Estimates, from a fitted model

Columns: ML-estimated bandgap [eV]; ML-estimated volume modulus [gigapascals]; ML-estimated optical dielectric constant; ML-estimated rigidity modulus [GPa]; ML-estimated Debye temperature Θ_D [K]
PdS4Se: 1.55 14.7 7.2 10 183
AgBe2Al0.95Ho0.05S4: 3.66 88 5.2 36 401
Rb4Sn(PSe3)4: 1.98 15.4 5.3 7.8 147
Cs3Sb0.67Bi1.33Cl9: 2.86 14.8 3.59 7.8 147
CsLi2Ga3Br8Cl4: 4.85 12.0 2.91 6.3 145
Tl4P2S11: 2.31 19.3 5.8 9 158
F2: 6.13 4.01 2.24 3.5 157
Eu(BSe2)2: 2.18 37.4 6.0 20 221